Surrogate-model predictions for possibly hypothetical materials.

| Compound | Theory | Remark | Predicted optical band gap Eg from the Tauc plot [eV] |
|---|---|---|---|
| amorphous Ge50Ga4Te46 | ML-r2SCAN with HSE06's shift | a learned potential made the glass; this method failed a lab check | 0.38 |